Neural-network predictions:

At the ML-RPBE level, the (01-14) surface of TaPtSi (space group P-3m1) shows a ΔE_N (RPBE) of -1.3 eV.
According to ML-r²SCAN+U, As6Ir3OsO22 (space group P-1) has a hole mass of 6 mₑ.
At the ML-r²SCAN+rVV10 with HSE06 band edges level, cubic AlP (110)/orthorhombic Ca2Ge (100) shows a VBO (film relative to the substrate) of -1.5 eV.
At the ML-r2SCAN meta-GGA level, Ga4ZnSb4S (space group R3m, rhombohedral) shows a high-frequency dielectric constant ε_∞ (r2SCAN) of 13.
According to ML-r2SCAN meta-GGA, Ga4Mo5 (space group I4/m, tetragonal) (remark: without LO-TO splitting) has a highest-frequency Γ mode without LO–TO splitting of 280 cm-1.
According to ML-r²SCAN+rVV10 with HSE06 band edges, Ru(0001) on Ta2O5(111) (B-type pentoxide structure) has an electron injection barrier of 1.2 eV.
According to ML-HSE06 hybrid DFT, interstitial H in LiAsF6 (space group R-3) (remark: further charges may be stable) has a (0/-1) charge transition level above the VBM of 6.1 eV.
At the ML-HSE06 hybrid DFT level, BiGa2Se (space group I41/amd, tetragonal) shows a predicted bandgap of 0.0 eV.